Estimated by a model fitted to DFT

Task: estimate the estimated r2SCAN+rVV10 result for P6/mmm YSi2(11-20) on I4/mmm Sr4P2O(001) (remark: this method failed a lab check: work of separation).
Answer: work of separation per unit area 0.73 J/m2

Task: estimate the estimated r2SCAN+rVV10 result for tetragonal TiAl(110) covered by cubic TiRu(100).
Answer: work of separation per unit area 5.03 J/m2